{"formula": "a-(WO3)0.883(Nb2O5)0.117", "xc": "ML-r2SCAN+rVV10", "remark": "a learned potential made the glass", "material density [g/cm³]": 5.00}
{"formula": "a-(TiO2)0.47(HfO2)0.45(ZrO2)0.08", "xc": "ML-r2SCAN with HSE06's shift", "remark": "a learned potential made the glass; this method failed a lab check", "estimated optical gap E_opt from Tauc extrapolation [eV]": 4.21}
{"formula": "Na2Al8Zn16Cu7Ge7", "sg": "P-3m1", "xc": "ML-r2SCAN", "bulk resistivity at room temperature [μΩ·cm]": 16.2}
{"formula": "largely disordered Lu3W–alumina interface", "xc": "ML-r2SCAN", "remark": "a learned potential made the glass", "unrelaxed W_ad [J/m^2]": 4.62}
{"formula": "SnWO3", "sg": "R3m", "xc": "ML-r2SCAN+U", "ε_∞": 8.2}
{"formula": "amorphous SiO2/HfO2 with an oxide layer of 50% Ba and 50% Te", "xc": "ML-r2SCAN", "remark": "a learned potential made the glass; this method failed a lab check; the HfO2 is largely crystalline", "threshold-voltage change (ΔV_TH) [V]": -1.040}
{"formula": "amorphous Gd0.8Tb0.2O1.5 on Ge", "xc": "ML-r2SCAN with hybrid band edges", "remark": "a learned potential made the glass; this method failed a lab check; 4f levels left out", "electron barrier from Ge into Gd0.8Tb0.2O1.5 [eV]": 2.45}
{"formula": "interface of aluminum nitride with In0.125Al0.625Ga0.25N, (0001) orientation, at the in-plane lattice constant of GaN", "xc": "ML-HSE06 with spin–orbit coupling", "remark": "this method failed a lab check", "hole barrier from AlN into In0.125Al0.625Ga0.25N [eV]": -0.24}
{"formula": "VRhIrZn", "sg": "F-43m", "xc": "ML-r2SCAN", "modulus of elasticity in shear [GPa]": 75}
{"formula": "LaZnAsO", "sg": "P4/nmm", "xc": "ML-r2SCAN", "m_e* [m_e]": 0.270}
{"formula": "Cu2CdGeTe2Se2", "sg": "C2", "case": "Se-site N", "xc": "ML-r2SCAN+rVV10 with HSE06 band edges", "remark": "further charges may be stable", "ε(−1/0) − E_v [eV]": 0.02}
{"formula": "silicon(100) on calcium chromate (100)", "xc": "ML-r2SCAN+rVV10 with HSE06 band edges", "hole barrier from Si into CaCrO4 [eV]": 3.01}
{"formula": "Cs2Na4Be2O5", "sg": "P4_2/mnm", "case": "(211) surface", "xc": "ML-r2SCAN", "surface energy [J/m^2]": 0.51}
{"formula": "Sr4Ca3Ir2", "sg": "C2/m", "xc": "ML-r2SCAN", "bulk modulus [GPa]": 20.6}
{"formula": "Al2O3", "sg": "R-3c", "case": "Hf on Al's site", "xc": "ML-DD-RSH-CAM", "remark": "further charges may be stable", "ε(−1/0) − E_v [eV]": 8.78}
{"formula": "a-Si0.58Y0.16Mg0.15B0.11O1.083N0.421", "xc": "ML-r2SCAN+rVV10", "remark": "a learned potential made the glass", "per-atom formation energy [eV atom⁻¹]": -2.51}
{"formula": "indium(101) on top of magnesium titanate (0001) (ilmenite type)", "xc": "ML-r2SCAN+rVV10 with HSE06 band edges", "Schottky barrier to the conduction band [eV]": 1.50}
{"formula": "I-4 ZnAl2Se4(100) on P63mc ZnO(11-20)", "xc": "ML-r2SCAN+rVV10 with HSE06 band edges", "hole barrier from ZnAl2Se4 into ZnO [eV]": -0.58}
{"formula": "a-Si59N27H14 (mass density 1.958 g cm⁻³)", "xc": "ML-r2SCAN+rVV10", "remark": "a learned potential made the glass", "per-atom formation energy [eV atom⁻¹]": -0.29}
{"formula": "Ge8N7", "sg": "Fm-3m", "xc": "ML-r2SCAN", "bulk resistivity at room temperature [μΩ·cm]": 43.0}
{"formula": "largely disordered La3Ru–zirconia interface, with 7 interfacial O atoms per nm²", "xc": "ML-r2SCAN", "remark": "a learned potential made the glass; this method failed a lab check", "EWF [eV]": 3.45}
{"formula": "V12ReOs3", "sg": "Cm", "xc": "ML-r2SCAN", "modulus of elasticity in shear [GPa]": 107}
{"formula": "ordered Al0.75Ga0.25P", "sg": "P-43m", "case": "(210) surface, from the bulk band edges", "xc": "ML-HSE06", "ionisation energy [eV]": 5.84}
{"formula": "C27H41NO8S", "sg": "P1", "case": "neutral H-site vacancy, H-rich", "xc": "ML-r2SCAN", "ΔE_f [eV]": 1.40}
{"formula": "aluminum(111) on top of yttrium disilicate (111) (thortveitite type)", "xc": "ML-r2SCAN+rVV10", "remark": "this method failed a lab check", "separation work [J/m^2]": 0.83}
{"formula": "Ag3(WO3)2(W3)", "sg": "Cmc2_1", "case": "(010) surface", "xc": "ML-r2SCAN", "surface energy [J/m^2]": 0.74}
{"formula": "ZrCuAl2", "sg": "P4/mmm", "xc": "ML-r2SCAN", "Drude plasma frequency [eV]": 4.99}
{"formula": "largely disordered AlCd–hafnium silicate interface, with 2 interfacial O atoms per nm²", "xc": "ML-r2SCAN", "remark": "a learned potential made the glass", "unrelaxed W_ad [J/m^2]": 1.60}
{"formula": "In0.25Ga0.75As0.75Sb0.25/InAs0.5P0.5 on InP(110)", "xc": "ML-HSE06 with spin–orbit coupling", "remark": "this method failed a lab check", "hole barrier from In0.25Ga0.75As0.75Sb0.25 into InAs0.5P0.5 [eV]": 0.36}
{"formula": "aluminium metaborate (AlB3O6)", "sg": "C2", "xc": "ML-r2SCAN", "ε_∞": 2.39}
{"formula": "Ru4Al3C2", "sg": "Pm", "case": "C migration by the vacancy mechanism, path: the easiest", "xc": "ML-r2SCAN on a learned potential's paths", "barrier height for migration [eV]": 2.05}
{"formula": "a-(Al2O3)0.408(GeO2)0.592", "xc": "ML-HSE06", "remark": "a learned potential made the glass", "estimated bandgap energy with band tails included [eV]": 4.83}